Note: every value here is a machine-learned estimate of the named method's result; none was calculated or measured. Some random noise has been added.

Based on surrogate r²SCAN, the relaxed work of separation (cost per unit area of detaching the film, with the impurity on the more favourable face) for a film of Al3Sc (111) on TiSi2 (111) (C54 structure) with H at 2/3 monolayer coverage at the interface (remark: not checked against measurements) is estimated at 0.8 J/m^2.
Surrogate r²SCAN+rVV10 predicts the relaxed work of separation (cost per unit area of detaching the film, with the impurity on the more favourable face) for an interface holding Cl at a coverage of 1/2 ML between TiN (001) and Si-ended V3Si (111) (A15 structure) (remark: this method has passed no lab check, and failed one on pairs that react) to be 0.9 J/m^2.
The surrogate r²SCAN data give the relaxed work of separation (cost per unit area of detaching the film, with the impurity on the more favourable face) for Pd (111) deposited over B at a dose of 1.1e15 cm^-2 on ZrO2 (101) (tetragonal zirconia structure) (remark: not checked against measurements) as about 1.60 J/m^2.
The relaxed adhesion energy (work per area to split the interface, minimized over which surface keeps the impurity) for Pd (111) deposited over 2.3e14 H atoms per square centimetre on TiN (110) (rock salt structure) (remark: not checked against measurements), according to surrogate r²SCAN, is 3.0 J/m^2.
Property: relaxed separation work (lower of the values for leaving the impurity on the film or on the substrate); system: an overlayer of RuAl (110) on YOF (0001) (rhombohedral oxyfluoride structure) with an amount of Mg equivalent to 1/2 ML at the buried interface (remark: this method failed a lab check: a work of adhesion's change between two substrates); surrogate r²SCAN+rVV10 value: 0.7 J/m^2.
System: W (110) deposited over O at a coverage of 2/3 ML on N-ended TaN (10-12) (tungsten carbide structure) (remark: this method has passed no lab check, and failed one on pairs that react); functional: surrogate r²SCAN+rVV10; work of separation: about 1.62 J/m^2.
Surrogate r²SCAN predicts the relaxed work of adhesion for NiAl (110) in contact with BeAl2O4 (100) (olivine structure) across an interface containing O impurities at 1.2e15 cm⁻² (remark: not checked against measurements) to be 1.70 J/m^2.
